In place of calculations or measurements, all entries below give a machine-learned model's estimate of what the named method would yield. Some random noise has been added.

In the estimated HSE06 description of Mg on Ge's site next to interstitial Nb in diamond-cubic Ge (Fd-3m), the binding energy (positive if they attract) (between neutral defects) is 1.9 eV.
For the tungsten interstitial added to the vacancy-centred C3V cluster in diamond cubic Si (Fd-3m), the interstitial detachment energy (cost of moving the added interstitial far from the cluster, all species neutral) expected from estimated HSE06 is 3.52 eV.
If you need the impurity-modified work of separation for the Au(111)/Ti-terminated Ti2SC(0001) interface after the addition of a sheet density of 8.1e14 carbon atoms per cm² (remark: this method has passed no lab check, and failed one on pairs that react), estimated r2SCAN+rVV10 gives 1.2 J m-2.
The predicted segregation energy (minimum dopant energy over interface sites minus its energy within the semiconductor) for the TaYO4/Si(001) heterointerface hosting one aluminum atom in an interstitial position (remark: an idealized interface; a learned potential made the glass), using estimated r2SCAN, is -2.9 eV.
The predicted binding energy of the complex for neutral defects (positive if bound) for S on As's site next to interstitial Hf in CuAu-I ordered InGaAs2 (P-4m2, an ordered alloy), using estimated HSE06, is 0.4 eV.
The estimated r2SCAN value of the relaxed interfacial work of separation for the Rh(111)/LiF(001) junction incorporating 8.1 atoms of oxygen per square nanometre (remark: not checked against measurements) is 0.18 J m-2.
Checked the estimated r2SCAN segregation energy (best interface site versus semiconductor bulk, negative values favour pile-up) for a single lithium interstitial at the Si(110) face beneath a layer of Hf (remark: an idealized interface) and got -0.4 eV.
For reference, the estimated r2SCAN+rVV10 film-substrate work of separation (including relaxation, with the impurity remaining on the surface where it is more stable) for the In(101)/La-terminated La2SiO5(010) interface after the addition of 11.3 nitrogen atoms per square nanometre (remark: this method failed a lab check: a work of adhesion's change between two substrates) is 0.27 J m-2.
For the magnesium–cobalt complex (Mg_Ge–Co_Ge) in diamond-cubic germanium (Fd-3m, no. 227), the estimated HSE06 binding energy of the complex (neutral defects, positive means attraction) is 1.0 eV.
